Properties predicted by machine learning

Calculations on lithium tin nitride (LiSnN) (P63mc, #186) with ML-HSE06 yield an estimated smallest valence-to-conduction band separation at the same k-point of 2.72 eV.

With ML-r2SCAN+rVV10, we obtain for sodium barium protactinium selenide (Na3Ba2PaSe6) (C2/m, #12) an estimated smallest valence-to-conduction band separation at the same k-point of 1.94 eV.